Approximate values: calculated results with some random noise added.

The segregation energy from bulk Si obtained with approximate r2SCAN meta-GGA for Sb in place of Ge or Si at the interface of Si0.5Ge0.5 on Si(001) (1.69×10¹⁴ per cm²) (remark: the alloy is an ordered stand-in) is about 0.04 eV.
Property: Φ$_{Bn}$; system: the hexagonal Pt$_{2}$B(10$\bar{1}$0)/cubic Rb$_{2}$SnCl$_{6}$(111) contact (remark: this method failed a lab check: a barrier's change between two metals on one substrate); approximate r2SCAN+rVV10 with HSE06 band edges value: 0.7 eV.
The value we adopt for the approximate r2SCAN+rVV10 with HSE06 band edges Φ$_{Bn}$ of the tetragonal FePt(001)/spinel ZnCr$_{2}$O$_{4}$(100) contact (remark: this method failed a lab check: a barrier's change between two metals on one substrate) is 2.67 eV.
Approximate HSE06 hybrid DFT | F on O's site next to Ti on Hf's site in HfSiO4 (I41/amd) | (+1/0) defect level above the top of the valence band | 3.27 eV
Approximate HSE06 hybrid DFT binding energy of the complex for neutral pair from neutral constituents (positive if bound) for P on C's site next to S on C's site in C (Fd-3m): 0.44 eV.
Question: For α-Mg$_{3}$Sb$_{2}$(0001)/orthorhombic Bi$_{2}$TeO$_{6}$(010), what is the conduction band offset E$_{c}$(Mg$_{3}$Sb$_{2}$) − E$_{c}$(Bi$_{2}$TeO$_{6}$) in approximate r2SCAN+rVV10 with HSE06 band edges? Answer: about 0.03 eV.
The predicted maximum saddle-point energy of jumps in which the solute moves for diffusion of the Zn$_{\mathrm{Au}}$-v$_{\mathrm{Au}}$ complex in Au (Fm$\bar{3}$m, #225, fcc), using approximate r2SCAN meta-GGA, is about 0.5 eV.
With exchange and correlation described by approximate r2SCAN+rVV10 with HSE06 band edges, the Φ$_{Bp}$ for the α2-Ti$_{3}$Al(20$\bar{2}$1)/orthorhombic RuAs$_{2}$(010) contact (remark: this method failed a lab check: a barrier's change between two metals on one substrate) is about 0.75 eV.
According to approximate HSE06 hybrid DFT, the binding energy of the complex for E$_{F}$ = E$_{v}$ + E$_{g}$/2 (positive if bound) for a vacancy–Si defect pair (v$_{\mathrm{P}}$–Si$_{\mathrm{Ga}}$) in zinc-blende GaP (remark: Si_Ga–v_P can rearrange into a lower defect; v_P can rearrange into a lower defect) equals 0.4 eV.
As for an O–Ge defect pair (O$_{\mathrm{i}}$–Ge$_{\mathrm{Zr}}$) in baddeleyite (ZrO$_{2}$), the metastable (−1/−2) defect level above the top of the valence band with approximate r2SCAN meta-GGA comes out at about 0.7 eV.
When P_Si at the a-Ti$_{0.50}$Si$_{0.50}$/Si contact (plane 4, site 4, 4 Si neighbours, sample 14) is treated with approximate HSE06 + SOC, the electron barrier height shift is -0.47 eV.
The short answer is that the approximate r2SCAN meta-GGA (+2/0) defect level above the top of the valence band for a P–P defect pair (P$_{\mathrm{In}}$–P$_{\mathrm{In}}$) in zinc-blende InP (F$\bar{4}$3m, #216) is about 0.38 eV.
According to approximate r2SCAN+rVV10 with HSE06 band edges, the conduction band offset E$_{c}$(Sr$_{3}$Ti$_{2}$O$_{7}$) − E$_{c}$(Al$_{5}$C$_{3}$N) for I4/mmm Sr3Ti2O7(001) on P63/mmc Al5C3N(0001) equals about -1.58 eV.
Note that the approximate r2SCAN+rVV10 work of separation for cubic RuSi(100) on a monoclinic Ba$_{3}$As$_{14}$(001) substrate is about 0.79 J m⁻².
Our approximate r2SCAN meta-GGA estimate of the relative energy of the most stable configuration found at 4.35 Å separation (q = +3, closest pair set to zero) for a vacancy–Cl defect pair (v$_{\mathrm{C}}$–Cl$_{\mathrm{C}}$) in 4H-SiC is about 1.41 eV.
Using approximate r2SCAN+rVV10, we find that the work of separation for NiAl(110) on Sr-ended SrHfO3(010) (orthorhombic perovskite structure) (remark: this method failed a lab check: a work of adhesion's change between two substrates) is 1.58 J m⁻².
